Estimated by a model fitted to DFT

YOF(01-12) with a Zr(0001) overlayer was studied in ML-estimated r2SCAN+rVV10 (remark: this method failed a lab check: work of separation), where its work of separation equals 1.42 J/m².